| Compound | Space group | Theory | Onset of direct absorption at 1 per μm [eV] |
|---|---|---|---|
| Np2S3F4 | P-1 | ML-r2SCAN+rVV10 shifted to the HSE06 gap | 1.94 |
| ZnAl2SnN4 | I-42m | ML-r2SCAN shifted to the HSE06 gap | 2.90 |